- In₀.₄₃₇₅Ga₀.₅₆₂₅As₀.₉₃₇₅Sb₀.₀₆₂₅/In₀.₈₇₅Ga₀.₁₂₅As₀.₈₁₂₅P₀.₁₈₇₅, coherently strained to (001)-oriented In₀.₀₅Ga₀.₉₅As: ML-HSE06 + spin-orbit coupling (remark: this method failed a lab check) conduction-band offset (In₀.₈₇₅Ga₀.₁₂₅As₀.₈₁₂₅P₀.₁₈₇₅ minus In₀.₄₃₇₅Ga₀.₅₆₂₅As₀.₉₃₇₅Sb₀.₀₆₂₅) -0.12 eV
- SiGe (Ge fraction 0.28125)/Si, coherently strained to (001)-oriented Si₀.₅₆₂₅Ge₀.₄₃₇₅: ML-HSE06 + spin-orbit coupling (remark: this method failed a lab check) conduction-band offset (Si minus Si₀.₇₁₈₇₅Ge₀.₂₈₁₂₅) -0.24 eV
- InAlSb (In fraction 0.3125)/InP, coherently strained to (001)-oriented InP: ML-HSE06 + spin-orbit coupling (remark: this method failed a lab check) conduction-band offset (InP minus In₀.₃₁₂₅Al₀.₆₈₇₅Sb) -0.53 eV
- In₀.₃₇₅Al₀.₀₆₂₅Ga₀.₅₆₂₅As/InP, coherently strained to (001)-oriented InP: ML-HSE06 + spin-orbit coupling (remark: this method failed a lab check) conduction-band offset (InP minus In₀.₃₇₅Al₀.₀₆₂₅Ga₀.₅₆₂₅As) 0.22 eV
- AlGaP (Al fraction 0.9375)/InAlP (In fraction 0.25), coherently strained to (110)-oriented GaAs: ML-HSE06 + spin-orbit coupling (remark: this method failed a lab check) conduction-band offset (In₀.₂₅Al₀.₇₅P minus Al₀.₉₃₇₅Ga₀.₀₆₂₅P) 0.16 eV
- GaSb/In0.5625Al0.4375As on InP(001): ML-HSE06 + spin-orbit coupling (remark: this method failed a lab check) conduction-band offset (In₀.₅₆₂₅Al₀.₄₃₇₅As minus GaSb) -0.46 eV
- GaAsSb (Sb fraction 0.9375)/GaAs, coherently strained to (001)-oriented In₀.₃₇₅Al₀.₆₂₅As: ML-HSE06 + spin-orbit coupling (remark: this method failed a lab check) conduction-band offset (GaAs minus GaAs₀.₀₆₂₅Sb₀.₉₃₇₅) -0.52 eV
- InAlSb (In fraction 0.375)/In₀.₁₈₇₅Al₀.₈₁₂₅As₀.₇₅Sb₀.₂₅, coherently strained to (001)-oriented InP: ML-HSE06 + spin-orbit coupling (remark: this method failed a lab check) conduction-band offset (In₀.₁₈₇₅Al₀.₈₁₂₅As₀.₇₅Sb₀.₂₅ minus In₀.₃₇₅Al₀.₆₂₅Sb) 0.04 eV
- InGaSb (In fraction 0.3125)/ZnSSe (Se fraction 0.5625), coherently strained to (001)-oriented In₀.₈₇₅Al₀.₁₂₅P: ML-HSE06 + spin-orbit coupling (remark: this method failed a lab check) conduction-band offset (ZnS₀.₄₃₇₅Se₀.₅₆₂₅ minus In₀.₃₁₂₅Ga₀.₆₈₇₅Sb) -0.03 eV
- SiGe (Ge fraction 0.125)/Hg₀.₃₁₂₅Zn₀.₆₈₇₅S₀.₆₈₇₅Se₀.₃₁₂₅, coherently strained to (110)-oriented Sn₀.₉₅Ge₀.₀₅: ML-HSE06 + spin-orbit coupling (remark: this method failed a lab check) conduction-band offset (Hg₀.₃₁₂₅Zn₀.₆₈₇₅S₀.₆₈₇₅Se₀.₃₁₂₅ minus Si₀.₈₇₅Ge₀.₁₂₅) 0.06 eV
- InAlAs (In fraction 0.25)/Al₀.₅Ga₀.₅As₀.₅P₀.₄₃₇₅Sb₀.₀₆₂₅, coherently strained to (001)-oriented In₀.₂₅Al₀.₇₅As: ML-HSE06 + spin-orbit coupling (remark: this method failed a lab check) conduction-band offset (Al₀.₅Ga₀.₅As₀.₅P₀.₄₃₇₅Sb₀.₀₆₂₅ minus In₀.₂₅Al₀.₇₅As) -0.21 eV
- GaAsSb (Sb fraction 0.9375)/HgZnTe (Hg fraction 0.0625), coherently strained to (110)-oriented In₀.₄₇Al₀.₅₃As: ML-HSE06 + spin-orbit coupling (remark: this method failed a lab check) conduction-band offset (Hg₀.₀₆₂₅Zn₀.₉₃₇₅Te minus GaAs₀.₀₆₂₅Sb₀.₉₃₇₅) 0.45 eV
- In₀.₁₂₅Ga₀.₈₇₅As₀.₆₂₅Sb₀.₃₇₅/AlGaAs (Al fraction 0.1875), coherently strained to (110)-oriented AlP₀.₅Sb₀.₅: ML-HSE06 + spin-orbit coupling (remark: this method failed a lab check) conduction-band offset (Al₀.₁₈₇₅Ga₀.₈₁₂₅As minus In₀.₁₂₅Ga₀.₈₇₅As₀.₆₂₅Sb₀.₃₇₅) -0.10 eV
- Al₀.₇₅Ga₀.₂₅As₀.₉₃₇₅P₀.₀₆₂₅/In₀.₃₁₂₅Ga₀.₆₈₇₅As₀.₂₅Sb₀.₇₅, coherently strained to (110)-oriented In₀.₁₇Ga₀.₈₃As: ML-HSE06 + spin-orbit coupling (remark: this method failed a lab check) conduction-band offset (In₀.₃₁₂₅Ga₀.₆₈₇₅As₀.₂₅Sb₀.₇₅ minus Al₀.₇₅Ga₀.₂₅As₀.₉₃₇₅P₀.₀₆₂₅) -0.39 eV
- In₀.₇₅Al₀.₂₅As₀.₃₁₂₅P₀.₁₂₅Sb₀.₅₆₂₅/InAlSb (In fraction 0.4375), coherently strained to (001)-oriented Zn₀.₁₈₇₅Cd₀.₈₁₂₅Te: ML-HSE06 + spin-orbit coupling (remark: this method failed a lab check) conduction-band offset (In₀.₄₃₇₅Al₀.₅₆₂₅Sb minus In₀.₇₅Al₀.₂₅As₀.₃₁₂₅P₀.₁₂₅Sb₀.₅₆₂₅) 0.72 eV
- Al₀.₅Ga₀.₅As₀.₄₃₇₅Sb₀.₅₆₂₅/InP, coherently strained to (001)-oriented In₀.₈₇₅Al₀.₁₂₅As: ML-HSE06 + spin-orbit coupling (remark: this method failed a lab check) conduction-band offset (InP minus Al₀.₅Ga₀.₅As₀.₄₃₇₅Sb₀.₅₆₂₅) -0.59 eV